| compound | symmetry | method | result |
|---|---|---|---|
| Hf7Ta7Nb7Ge3Ir7Pd2 | I-4m2, tetragonal | ML-r2SCAN | shear modulus 93 GPa |
| Er2Mn3Si5 | P4/mnc, tetragonal | ML-r2SCAN | formation energy -0.6 eV/atom |